Calculated results with some random noise added

Crystal, Space group, Case, Functional, Remark, Result
alpha-quartz silicon(IV) oxide, No. 154, (As_Si–V_Si) defect complex, approximate HSE, As_Si–v_Si(-1) has rearranged away from the named sites; the host may rearrange around As_Si–v_Si(-1); As_Si–v_Si(-3) may not be converged, transition level ε(-/3-) measured down from the CBM 2.59 eV
zircon-type ZrSiO4, -, (V_O–H_i) defect complex, approximate HSE, -, "association energy (neutral defects, positive = bound) 2.06 eV"
beta-trisilicon tetranitride, -, (H_i–H_i) defect complex, approximate HSE, -, "association energy (EF = Ev + Eg/2, positive = bound) 2.07 eV"
ferroelectric orthorhombic hafnium dioxide, -, (Sr_Hf–V_O) defect complex, approximate HSE, -, transition level ε(2-/4-) measured from the VBM 6.09 eV
wurtzite zinc monoxide, -, (Ag_Zn–In_Zn) defect complex, approximate HSE, -, "association energy (neutral defects, positive = bound) 1.63 eV"
fcc nickel, -, diffusion of Ni-site Cr via Ni vacancies, approximate r²SCAN, -, migration energy (Em) for three-dimensional transport 1.37 eV
diamond cubic elemental silicon, -, (B_Si–C_i) defect complex, approximate HSE, -, transition level ε(0/-) measured from the VBM 1.08 eV
HfZrO4, Pc, "Pt migration by the interstitial mechanism, ordered ferroelectric, charge +2", approximate HSE, -, barrier to migration in the [1 0 0] direction 2.15 eV
hexagonal La2O3, P-3m1, vacancy of La next to interstitial H, approximate HSE, the host may rearrange around v_La–H_i(+1); the host may rearrange around v_La(0), "association energy ((V_La–H_i)^+ from V_La^0 + H_i^+, positive = bound) 1 eV"
zircon-type hafnium(IV) silicate, -, "He diffusing interstitially, q = 0", approximate r²SCAN, -, barrier to migration in the [0 0 1] direction 0.05 eV
zinc-blende cadmium(II) telluride, -, "P diffusing interstitially, q = +1", approximate r²SCAN, At the highest saddle the closed shell isn't the lowest electronic state, migration energy (Em) for three-dimensional transport 0.49 eV
zinc-blende gallium monoarsenide, -, "diffusion of As-site S via As vacancies, q = -2", approximate HSE, -, migration energy (Em) for three-dimensional transport 3.46 eV